Estimated by a model fitted to DFT

cubic Ta(110) on orthorhombic SrRuO3(010) was studied in ML-estimated r2SCAN+rVV10, where its work per unit area to separate the interface into two free surfaces equals 5.65 J/m^2.

rhombohedral Y2C(0001) on cubic LiZn(111) was studied in ML-estimated r2SCAN+rVV10, where its work per unit area to separate the interface into two free surfaces equals 1.32 J/m^2.

Within ML-estimated r2SCAN+rVV10, cubic SrHg(111) on cubic Si(110) (remark: this method failed a lab check: work of separation) is found to have a work per unit area to separate the interface into two free surfaces of 1.84 J/m^2.

Within ML-estimated r2SCAN+rVV10, cubic InP(110) on rhombohedral KPrS2(10-14) is found to have a work per unit area to separate the interface into two free surfaces of 0.57 J/m^2.

cubic Ag(110) on cubic Al(111) was studied in ML-estimated r2SCAN+rVV10, where its work per unit area to separate the interface into two free surfaces equals 1.86 J/m^2.

Within ML-estimated r2SCAN+rVV10, tetragonal AgInSe2(110) on cubic Li2Se(110) is found to have a work per unit area to separate the interface into two free surfaces of 0.89 J/m^2.

Within ML-estimated r2SCAN+rVV10, P4/mbm Hf3Ge2(110) on P42/nmc ZrO2(100) (remark: this method failed a lab check: work of separation) is found to have a work per unit area to separate the interface into two free surfaces of 2.46 J/m^2.

Within ML-estimated r2SCAN+rVV10, rhombohedral LaCuO3(11-20) on hexagonal Cd(0001) is found to have a work per unit area to separate the interface into two free surfaces of 1.44 J/m^2.